Estimates for ideal, clean interfaces

| Crystal | Functional | Remark | Interfacial work of separation [J m⁻²] |
|---|---|---|---|
| hexagonal WB2(0001) on top of hexagonal VB2(10-11) | ML-estimated r2SCAN+rVV10 | - | 5.3 |
| Fm-3m Pb(100) on I41md NbP(103) | ML-estimated r2SCAN+rVV10 | - | 1.2 |
| cubic ZrB12(111) on top of hexagonal WSe2(0001) | ML-estimated r2SCAN+rVV10 | this method failed a lab check: work of separation | 0.41 |
| cubic RuAl(110) on top of cubic YSb(100) | ML-estimated r2SCAN+rVV10 | - | 2.31 |
| fluorite-structured CeO2(110)–CuPd(110) interface | ML-estimated r2SCAN+rVV10 | this method failed a lab check: a work of adhesion's change between two substrates | 1.55 |
| cubic CoGa(110) on top of monoclinic TaSb2(20-1) | ML-estimated r2SCAN+rVV10 | - | 1.67 |
| Pm-3m MgAu(110) on Pm-3m HfRu(100) | ML-estimated r2SCAN+rVV10 | - | 3.03 |
| rhombohedral Ti5Al2C3(0001) on top of cubic TiIr3(111) | ML-estimated r2SCAN+rVV10 | - | 5.47 |
| P-6m2 WN(0001) on P213 PtAl(100) | ML-estimated r2SCAN+rVV10 | - | 4.37 |
| I41md NbAs(001) on R-3m KHoS2(0001) | ML-estimated r2SCAN+rVV10 | this method failed a lab check: work of separation | 0.33 |
| orthorhombic TiGe2(001) on top of cubic NiSi2(111) | ML-estimated r2SCAN+rVV10 | - | 2.13 |
| tetragonal FePt(001) on top of cubic AgSbF6(110) | ML-estimated r2SCAN+rVV10 | this method failed a lab check: work of separation | 1.62 |